Calculated results with some random noise added

monoclinic HfO2, diffusing Fe interstitials in charge state 0, unpaired electrons: 2 / approximate HSE06 / diffusion barrier (within the (1 0 0) plane) 2.22 eV